Rh₄Ag₁₄MgHf₃Ca₇ in Fm-3m
functional: ML-r²SCAN
vibrational free energy (1000 K): -484 meV/atom

Pt₂Pd₂La₃As₄ in P6₃/mmc
functional: ML-r²SCAN
interband ε2 (0.5 eV): 19

Ga₂Mn₇Ti₇K₇O₈ in Pmm2
functional: ML-r²SCAN
hydrostatic bulk modulus: 43 GPa

AgY₃Cs₂Se₄ in I4/m
functional: ML-r2SCAN+rVV10
highest plasma frequency: 2.5 eV

I4/mmm TiAl3(112) on Im-3m V(110)
functional: ML-r2SCAN+rVV10
contact potential: -0.7 eV

PtNaAsS₂ in Cmc2₁
functional: ML-r²SCAN
vibrational free energy (200 K): 15 meV/atom

SrMgBeSc2N4 in P2/m
functional: ML-HSE
predicted least direct gap: 2.1 eV

Ca2ZnAl7 in P4mm
functional: ML-r²SCAN
transverse sound speed: 3.7 km/s

Cs2PbMnCl6 in Pbam
functional: ML-r2SCAN+U+rVV10
elastic constant (C44): 13 GPa

FeMgLa₃S₇ in P6₃
functional: ML-r2SCAN and HSE06
total infrared intensity: 6373 km/mol

GaNb₅ in Cmmm
functional: ML-r²SCAN
elastic constant (C11): 232 GPa

Ti₄Th₅Te in Immm
functional: ML-r2SCAN+rVV10
cohesive energy: 5.4 eV/atom

L21 AlZrNi₂
functional: ML-r²SCAN
reflectance (dip in reflectance): 37 %

ZrV(PO4)2 in C2/m
functional: ML-r2SCAN+U
mean sound speed: 4.3 km/s

TiGd₂O₅ in P2₁/c
functional: ML-r²SCAN
hole Frohlich coupling: 6

MgSi₂O₅(121) slab in Pnna, from the bulk band edges
functional: ML-r²SCAN
electron affinity: 2.5 eV

SnMgNaPS in P6₃mc
functional: ML-r2SCAN+rVV10 and r2SCAN
elastic constant (C44): 17 GPa

AlLiNa₂H₆ in P1
functional: ML-HSE
reflectance below the gap: 0.08

Ag6ScAsS6 in R3
functional: ML-r2SCAN shifted to the HSE06 gap
birefringence at 589 nm: 0.23

Ir₆Mo₈Ni₆Mg₃ in P4/mbm
functional: ML-r²SCAN
unscreened plasma energy of free electrons: 3.0 eV

PtIr₂Al₉La₈Sr₄ in Pmmn
functional: ML-r²SCAN
resistivity times mean free path along worst axis: 77 ×10⁻¹⁶ Ω m²

Fe15ScO24 in R-3
functional: ML-r2SCAN+U
largest spin moment within a sphere: 4.0 μB

SnIrZr₃ in Cmcm
functional: ML-r²SCAN
reflectance (550 nm): 51 %

C9H9N3O5 in P21
functional: ML-r²SCAN
r2SCAN gap without the coupling: 2.1 eV